Surrogate-model predictions

| crystal | theory | work of separation [J/m²] |
|---|---|---|
| Cmcm CrB(111) on P6/mmm CoSn(20-21) | ML-predicted r²SCAN+rVV10 | 3.3 |
| cubic Laves phase LuIr2(100)/body-centered cubic Li(100) | ML-predicted r²SCAN+rVV10 | 2.8 |